# Properties predicted by machine learning for possibly hypothetical materials (not first-principles results)

a-ZrO2 covered by crystalline Pb3HfN4, with 4.5 interfacial O atoms per nm² by ML-DFT (r2SCAN) (remark: a learned potential made the glass) => unrelaxed work of separation 3.10 J/m²
W3La on amorphous Al2O3 by ML-DFT (r2SCAN) (remark: a learned potential made the glass) => unrelaxed work of separation 2.34 J/m²